{"formula": "aluminum(100) (Fm-3m) contact to RuGe(100) (P213)", "xc": "ML-r2SCAN+rVV10 with HSE06 band edges", "remark": "this method failed a lab check", "electron Schottky barrier [eV]": 0.30}
{"formula": "titanium nitride (100) (Fm-3m) contact to molybdenum disulfide (0001) (P63/mmc)", "xc": "ML-r2SCAN+rVV10 with HSE06 band edges", "remark": "this method failed a lab check", "electron Schottky barrier [eV]": 0.30}
{"formula": "hafnium dodecaboride (110) (Fm-3m) contact to iron diselenide (001) (Pnnm)", "xc": "ML-r2SCAN+rVV10 with HSE06 band edges", "remark": "this method failed a lab check", "electron Schottky barrier [eV]": 1.04}
{"formula": "AuSn4(010) (Ccce) contact to zirconia(110) (P21/c)", "xc": "ML-r2SCAN+rVV10 with HSE06 band edges", "remark": "this method failed a lab check", "electron Schottky barrier [eV]": 1.55}
{"formula": "platinum diselenide (0001) (P-3m1) contact to RbYS2(10-14) (R-3m)", "xc": "ML-r2SCAN+rVV10 with HSE06 band edges", "remark": "this method failed a lab check", "electron Schottky barrier [eV]": 2.36}
{"formula": "Ti6O(0001) (P-31c) contact to samarium oxysulfide (0001) (P-3m1), lattice match 2", "xc": "ML-r2SCAN+rVV10 with HSE06 band edges", "remark": "this method failed a lab check; 4f levels left out", "electron Schottky barrier [eV]": 0.60}
{"formula": "tungsten monoboride (001) (I41/amd) contact to cesium bromide (110) (Pm-3m)", "xc": "ML-r2SCAN+rVV10 with HSE06 band edges", "remark": "this method failed a lab check", "electron Schottky barrier [eV]": 2.58}
{"formula": "thallium(10-10) (P63/mmc) contact to magnesium telluride (10-10) (P63mc)", "xc": "ML-r2SCAN+rVV10 with HSE06 band edges", "remark": "this method failed a lab check", "electron Schottky barrier [eV]": 1.57}
{"formula": "Nb2B3(010) (Cmcm) contact to ruthenium diantimonide (101) (Pnnm)", "xc": "ML-r2SCAN+rVV10 with HSE06 band edges", "remark": "this method failed a lab check", "electron Schottky barrier [eV]": 0.26}
{"formula": "P63/mmc Pm(0001) on R-3m CuRhO2(01-12)", "xc": "ML-r2SCAN+rVV10 with HSE06 band edges", "remark": "this method failed a lab check; 4f levels left out", "electron Schottky barrier [eV]": 0.99}
{"formula": "Pm-3m LaZn(111) on Cmcm TlI(010)", "xc": "ML-r2SCAN+rVV10 with HSE06 band edges", "remark": "this method failed a lab check", "electron Schottky barrier [eV]": 0.38}
{"formula": "TiW(111) (Fd-3m) [bcc (111)] contact to thallium fluoroberyllate (001) (Pnma)", "xc": "ML-r2SCAN+rVV10 with HSE06 band edges", "remark": "this method failed a lab check", "electron Schottky barrier [eV]": 1.60}
{"formula": "vanadium aluminum carbide (0001) (P63/mmc) contact to cadmium germanium arsenide (110) (I-42d)", "xc": "ML-r2SCAN+rVV10 with HSE06 band edges", "remark": "this method failed a lab check", "electron Schottky barrier [eV]": -0.15}
{"formula": "Pt3Si(110) (C2/m) contact to calcium stannate (100) (Pnma), lattice match 3", "xc": "ML-r2SCAN+rVV10 with HSE06 band edges", "remark": "this method failed a lab check", "electron Schottky barrier [eV]": 1.01}
{"formula": "pentamolybdenum trisilicide (100) (I4/mcm) contact to lanthanum disilicate (001) (P21/c)", "xc": "ML-r2SCAN+rVV10 with HSE06 band edges", "remark": "this method failed a lab check", "electron Schottky barrier [eV]": 2.80}
{"formula": "ruthenium(10-10) (P63/mmc) contact to Si2CN4(100) (Aea2)", "xc": "ML-r2SCAN+rVV10 with HSE06 band edges", "remark": "this method failed a lab check", "electron Schottky barrier [eV]": 3.27}